amorphous Hf0.78Al0.22O1.89 was studied in ML-r2SCAN (remark: a learned potential made the glass), where its static dielectric constant equals 17.1.
A dilute Ti solute in Mo [Im-3m] was studied in ML-r2SCAN, where its dissolution energy from the elemental solute equals -0.98 eV.
Within ML-r2SCAN, Pt3Fe3MnScC2(0001) [No. 166] is found to have an electron work function of 4.69 eV.
La0.5Bi0.5Sc0.5In0.5O3/Ba0.5Pb0.5TiO3 (substrate: SrTiO3(001)) was studied in an ML model of a dielectric-dependent hybrid + spin-orbit coupling (remark: this method failed a lab check), where its Ec(second layer) - Ec(first layer) equals -1.45 eV.
Within ML-r²SCAN+U, Mg12Mo3O36Se5 [No. 111] is found to have a modulus of rigidity of 43.0 GPa.
Within ML-r²SCAN on a learned potential's paths, Sr_i migration in W3HfSrO12 [No. 165] (ion charge: 2, path: the easiest) is found to have a migration barrier of 1.19 eV.
Ag10Fe2Al3Mg20 [No. 160] was studied in ML-r2SCAN, where its bare plasma frequency ωpl equals 3.24 eV.
Within ML-r²SCAN+rVV10, amorphous Si0.81Ta0.11B0.08O2.02 (remark: a learned potential made the glass) is found to have a tensile modulus of 62 GPa.
Within ML-HSE06, IrSi3As3 [No. 8] is found to have a predicted bandgap of 1.37 eV.
Hg2Zn2TeSe2S [No. 28] was studied in ML-r2SCAN, where its κL (avg., isotopically pure, 300 K, r2SCAN-BTE) equals 0.86 W/m·K.
RhPr2Sb3(20-21) [No. 191] was studied in ML-r2SCAN, where its surface formation energy equals 0.70 J/m2.
AlMnLa2Si2(01-14) [No. 164] was studied in ML-r2SCAN, where its electron work function equals 3.49 eV.
the TaPd3–Si(100) interface, with segregated P was studied in ML-r²SCAN with HSE06 band edges (remark: this method failed a lab check), where its Ec − EF at the interface equals 0.49 eV.
TiMg3Sm6Ge7 [No. 212] was studied in ML-r2SCAN, where its B0 equals 72 GPa.
amorphous SiO2 with a MnZr metal gate was studied in ML-r2SCAN (remark: a learned potential made the glass), where its unrelaxed Wad equals 2.43 J/m2.
Be6HgMnO8 [P4/mmm] was studied in ML-r²SCAN+U, where its predicted bandgap equals 0.69 eV.